However they are worded, all statements below give machine-learned estimates of the named method's results, not calculations or measurements. Some random noise has been added.

For the bulk-to-interface transfer energy (dopant energy at the best interface site minus that in the semiconductor) for the Os/Ge(001) interface with a single vanadium interstitial (remark: an idealized interface), the ML-predicted r2SCAN value is about -3.2 eV.
According to ML-predicted r2SCAN, the interfacial segregation energy for the gold interstitial at the interface of Li on Ge(111) (remark: an idealized interface) equals -3.31 eV.
The ML-predicted HSE06 prediction for the pairing energy for neutral pair from neutral constituents (isolated defects minus complex) of a Hf atom occupying a Ga lattice site adjacent to a F atom occupying a P lattice site in zinc blende gallium phosphide (F-43m, cubic) is 0.96 eV.
This section concerns Fe on Y's site next to interstitial Cu in cubic Y2O3 (Ia-3), whose binding energy (positive if they attract) (between neutral defects) in ML-predicted HSE06 is 1.8 eV.
The predicted pair binding energy (energy cost of separating the pair) for neutral pair from neutral constituents for interstitial scandium adjacent to substitutional sulfur on the silicon site in zinc blende Si0.5Ge0.5 (an ordered alloy), using ML-predicted HSE06, is 1.6 eV.
With ML-predicted r2SCAN, the best-site segregation energy (interface minus semiconductor interior) for a single zirconium interstitial at the boundary between SiGe(110) and a film of Nb3Ge (remark: an idealized interface) is -2.73 eV.
Q: What is the ML-predicted r2SCAN minimum segregation energy (interface minus semiconductor interior, at the most favourable site) for the a-Ta0.6Si0.4O2.3/Si(001) heterointerface hosting the oxygen interstitial (remark: an idealized interface; a learned potential made the glass)? A: -1.0 eV.
Modelling a pair made of bismuth incorporated on the oxygen sublattice and interstitial hydrogen (Bi_O–Hᵢ) in fluorite CeO₂ with ML-predicted HSE06, one finds that the E_bind for neutral defects (> 0 is attractive) is 1.3 eV.
For the dopant segregation energy (best interface site relative to the semiconductor interior, negative if the interface is preferred) of one carbon atom in an interstitial position at the boundary between Si(001) and a film of Ta2AlC (MAX phase) (remark: an idealized interface), ML-predicted r2SCAN yields -2.6 eV.
The predicted trapping energy (energy released when the neutral cluster binds one more neutral interstitial) for the defect in α-Ge made by adding the platinum interstitial to the vacancy-centred As4V cluster, using ML-predicted HSE06, is 2.7 eV.
If ML-predicted HSE06 is used for diamond-cubic germanium (Fd-3m) containing niobium at an interstitial site attached to a vacancy with three As on neighbouring lattice sites (remark: all defects neutral), the resulting incremental interstitial binding energy is 2.37 eV.
The value we adopt for the ML-predicted r2SCAN relaxed work of adhesion of Ir(111) on α-silicon nitride-type Si3N4(0001) with a sheet density of 3.9e14 boron atoms per cm² where the two meet (remark: not checked against measurements) is 2.5 J m-2.
For a single lithium interstitial at the SiGe(110) face beneath a layer of LaZn (relaxed from COD 9008827) (remark: an idealized interface), ML-predicted r2SCAN gives the dopant segregation energy as about -0.9 eV.
In the ML-predicted r2SCAN description of the Pd_i defect at the interface of SiGe(110) with an overlayer of GdSi (remark: an idealized interface), the interface segregation energy (referenced to the dopant inside the semiconductor, negative if the best interface site attracts it) is about -3.20 eV.
